{"formula": "Hg-1223 (HgCu3Ca2Ba2O8)", "case": "temp. 300 K", "xc": "ML-r²SCAN", "isotopically pure lattice thermal conductivity [W/(m K)]": 3.5}
{"formula": "ZrGe2O6", "sg": "Pbcn", "case": "temp. 300 K", "xc": "ML-r²SCAN+U", "isotopically pure lattice thermal conductivity [W/(m K)]": 9.5}
{"formula": "BGeAsTe", "sg": "R3m", "case": "temperature: 300", "xc": "ML-r²SCAN+rVV10", "mean lattice thermal conductivity with one isotope of each element at 300 K by the Boltzmann equation in r2SCAN [W/(m K)]": 46}
{"formula": "NbInSr2O6", "sg": "P2_12_12_1", "case": "temperature: 300", "xc": "ML-r²SCAN", "mean lattice thermal conductivity with one isotope of each element at 300 K by the Boltzmann equation in r2SCAN [W/(m K)]": 2.88}
{"formula": "CuLi2P2O7", "sg": "C2/c", "case": "temp. 300 K", "xc": "ML-r²SCAN", "isotopically pure lattice thermal conductivity [W/(m K)]": 3.3}
{"formula": "KMgP", "sg": "P63/mmc", "case": "at 300 K", "xc": "ML-r²SCAN", "isotopically pure lattice thermal conductivity [W/(m K)]": 5.4}
{"formula": "Ga8V2Ti2O21", "sg": "C2/m", "xc": "ML-r²SCAN", "mean lattice thermal conductivity with one isotope of each element at 300 K by the Boltzmann equation in r2SCAN [W/(m K)]": 4.5}
{"formula": "Ga2InZn2AlS8", "sg": "P-1", "xc": "ML-r²SCAN", "mean lattice thermal conductivity with one isotope of each element at 300 K by the Boltzmann equation in r2SCAN [W/(m K)]": 6.1}
{"formula": "AlNaSe2", "sg": "P-4m2", "case": "temp. 300 K", "xc": "ML-r²SCAN+rVV10", "isotopically pure lattice thermal conductivity [W/(m K)]": 5.4}
{"formula": "Cr2K3P3S12", "sg": "P2_1/c", "xc": "ML-r²SCAN", "mean lattice thermal conductivity with one isotope of each element at 300 K by the Boltzmann equation in r2SCAN [W/(m K)]": 0.56}
{"formula": "V2Ag2TeMoO12", "sg": "P-1", "case": "temp. 300 K", "xc": "ML-r²SCAN", "isotopically pure lattice thermal conductivity [W/(m K)]": 1.25}
{"formula": "Hg2Ba2ZnTe5", "sg": "C2", "case": "temperature: 300", "xc": "ML-r²SCAN+rVV10", "mean lattice thermal conductivity with one isotope of each element at 300 K by the Boltzmann equation in r2SCAN [W/(m K)]": 0.36}
{"formula": "AlCuGeTe4", "sg": "I-4", "xc": "ML-r²SCAN", "mean lattice thermal conductivity with one isotope of each element at 300 K by the Boltzmann equation in r2SCAN [W/(m K)]": 5.2}
{"formula": "TiK2O3", "sg": "Cmce", "case": "temp. 300 K", "xc": "ML-r²SCAN", "isotopically pure lattice thermal conductivity [W/(m K)]": 1.63}
{"formula": "TlGe7S9F6", "sg": "R-3c", "case": "temp. 300 K", "xc": "ML-r²SCAN", "isotopically pure lattice thermal conductivity [W/(m K)]": 0.72}
{"formula": "CdBeTe2", "sg": "P-4m2", "xc": "ML-r²SCAN", "mean lattice thermal conductivity with one isotope of each element at 300 K by the Boltzmann equation in r2SCAN [W/(m K)]": 8.5}
{"formula": "Al8P6Te3", "sg": "C2/c", "case": "at 300 K", "xc": "ML-r²SCAN", "isotopically pure lattice thermal conductivity [W/(m K)]": 8.6}
{"formula": "ZnCuF4", "sg": "P2_1/c", "case": "temp. 300 K", "xc": "ML-r²SCAN+U", "isotopically pure lattice thermal conductivity [W/(m K)]": 4.5}
{"formula": "Sn3Cd2Zn4S4O8", "sg": "P-4", "case": "temperature: 300", "xc": "ML-r²SCAN+rVV10", "mean lattice thermal conductivity with one isotope of each element at 300 K by the Boltzmann equation in r2SCAN [W/(m K)]": 6.2}
{"formula": "BaGe2O5", "sg": "P-1", "case": "temp. 300 K", "xc": "ML-r²SCAN", "isotopically pure lattice thermal conductivity [W/(m K)]": 3.8}
{"formula": "MoW3Te2Se6", "sg": "P-6m2", "case": "temp. 300 K", "xc": "ML-r²SCAN+rVV10", "isotopically pure lattice thermal conductivity [W/(m K)]": 34}
{"formula": "YTeAs2O7", "sg": "C2", "case": "temp. 300 K", "xc": "ML-r²SCAN+U", "isotopically pure lattice thermal conductivity [W/(m K)]": 1.64}
{"formula": "BaB2S6", "sg": "Cmce", "case": "temperature: 300", "xc": "ML-r²SCAN", "mean lattice thermal conductivity with one isotope of each element at 300 K by the Boltzmann equation in r2SCAN [W/(m K)]": 1.38}
{"formula": "Ta8Ti3AlLa8KO40", "sg": "P-1", "case": "temp. 300 K", "xc": "ML-r²SCAN", "isotopically pure lattice thermal conductivity [W/(m K)]": 2.87}
{"formula": "SnAg2Te3", "sg": "Cc", "case": "temp. 300 K", "xc": "ML-r²SCAN+rVV10", "isotopically pure lattice thermal conductivity [W/(m K)]": 0.60}
{"formula": "IrIn2O6", "sg": "Pnnm", "case": "temp. 300 K", "xc": "ML-r²SCAN", "isotopically pure lattice thermal conductivity [W/(m K)]": 6.7}
{"formula": "K2WO4", "sg": "Fd-3m", "case": "at 300 K", "xc": "ML-r²SCAN", "isotopically pure lattice thermal conductivity [W/(m K)]": 1.13}
{"formula": "PbCdF6", "sg": "R-3", "case": "temp. 300 K", "xc": "ML-r²SCAN", "isotopically pure lattice thermal conductivity [W/(m K)]": 1.93}
{"formula": "Zn2SiS4", "sg": "I-42m", "xc": "ML-r²SCAN+rVV10", "mean lattice thermal conductivity with one isotope of each element at 300 K by the Boltzmann equation in r2SCAN [W/(m K)]": 13.5}
{"formula": "Sr2LaScO5", "sg": "P4/mmm", "xc": "ML-r²SCAN", "mean lattice thermal conductivity with one isotope of each element at 300 K by the Boltzmann equation in r2SCAN [W/(m K)]": 2.44}
{"formula": "CaS2", "sg": "Pnma", "xc": "ML-r²SCAN", "mean lattice thermal conductivity with one isotope of each element at 300 K by the Boltzmann equation in r2SCAN [W/(m K)]": 3.08}
{"formula": "AuAg32Li7F40", "sg": "P1", "case": "temp. 300 K", "xc": "ML-r²SCAN", "isotopically pure lattice thermal conductivity [W/(m K)]": 0.63}